Rough figures, taken from calculations and perturbed at random

* β-Si3N4, vacancy-oxygen pair (v_Si–O_N): approximate HSE (remark: the host may rearrange around O_N–v_Si(0); O_N–v_Si can rearrange into a lower defect; v_Si can rearrange into a lower defect) pairing energy for O_N^{+1} + v_Si^{-1} → (O_N-v_Si)^{0} (positive means attraction) 2.71 eV